Estimated by a model fitted to DFT

NiB(010)/Pt$_2$Ge(10-11) interface by ML-estimated r2SCAN+rVV10 -> work of interfacial separation 3.19 J/m^2
Cr(100)/PbTe(100) interface by ML-estimated r2SCAN+rVV10 (remark: this method failed a lab check: work of separation) -> work of interfacial separation 1.55 J/m^2
PrHg(110)/Sr$_2$Ru$_3$O$_{10}$(10-1) interface by ML-estimated r2SCAN+rVV10 -> work of interfacial separation 4.55 J/m^2
TaB$_2$(10-11)/Ni$_3$N(0001) interface by ML-estimated r2SCAN+rVV10 -> work of interfacial separation 4.24 J/m^2